formula; symmetry; theory; bulk modulus [GPa]
Ba₂Mg₆MnCu₇; Cm; ML-r2SCAN+rVV10; 45
DySe₂; P4/nmm; ML-r2SCAN+rVV10; 87
InCrO₄F; C2/m; ML-r²SCAN; 48
Y₄Mg₅Si₂; P2/m; ML-r²SCAN; 50
SrAl₂O₄; C2; ML-r2SCAN+rVV10; 86
KNiAsF₆; P3; ML-r2SCAN+U; 28
Sb2O3; P-1; ML-r2SCAN+rVV10; 25
C₆H₈N₆O₄; P1̄; ML-r²SCAN; 18